Machine-learning estimates (not calculations)

SnSi5 (I-4m2) by ML-DFT (r2SCAN) → ΔHf 0.1 eV per atom
InAs0.75P0.25/AlAs0.8125Sb0.1875 on InAs(001) by ML-HSE06+SOC (remark: this method failed a lab check) → valence band lineup (InAs0.75P0.25 measured from AlAs0.8125Sb0.1875) 0.0 eV
Zr2ThN2 (C2/m), (010) face by ML-RPBE → RPBE adsorption energy of O -2.9 eV
Ba8Y4In3Ge9Pd16 (Amm2) by ML-DFT (r2SCAN) → ΔHf -0.8 eV per atom
N13H22SSi2 (P-1) by ML-r2SCAN+rVV10 → effective mass of a hole (m*h) 13 m₀
Y2CuScTe5 (Cmc21) by ML-r2SCAN+rVV10 → predicted bandgap energy 0.2 eV
K3La3PaSe8 (R-3m) by ML-r2SCAN+rVV10 → ΔHf -2.0 eV per atom
Ba2NiN2 (I4/mmm) by ML-DFT (r2SCAN) (remark: without LO-TO splitting) → highest phonon wavenumber at q = 0 (without LO–TO splitting) 782 cm^-1
amorphous Al2O3 with a crystalline Hf3Nb metal gate by ML-DFT (r2SCAN) (remark: a learned potential made the glass; this method failed a lab check) → EWF 3.7 eV
Cr(110) on RuSi(110) (caesium chloride structure) by ML-r2SCAN+rVV10 (remark: this method failed a lab check) → work of separation W_sep 4.3 J/m²
GaN(10-10)–CaBi2 interface by ML-DFT (r2SCAN) → interface energy E_int 0.6 J/m²
Ag2BiAsS4 (Imma) by ML-DFT (r2SCAN) → effective mass of a hole (m*h) 0.3 m₀